Estimates for ideal, clean interfaces

orthorhombic Hf$_3$AlN (010) grown on orthorhombic Ca$_2$Ge (100) was studied in ML-estimated r²SCAN+rVV10 (remark: this method failed a lab check: work of separation), where its work of separation equals 1.8 J/m². tetragonal Ta$_5$Ge$_3$ (110) grown on face-centered cubic Au (110) was studied in ML-estimated r²SCAN+rVV10, where its work of separation equals 3.3 J/m².